Values estimated by a neural network for known or invented materials

## Tc$_{3}$P$_{4}$O$_{16}$ in P2$_{1}$/c
ML-r2SCAN+U results
formation energy from the elements: -2.12 eV per atom